Estimates, from a fitted model

As a reference point, Cs3GaO3 (C2/m) has an ML-estimated band gap of 4.3 electron-volts.

// GdCl0.5Br0.5O: ML-estimated band gap is 6.08 electronvolts

At ambient conditions the ML-estimated Poisson's ratio of AlCoFe is 0.31.

"EuNb6Al3Rh","ML-estimated resistivity","47 microhm-centimetres"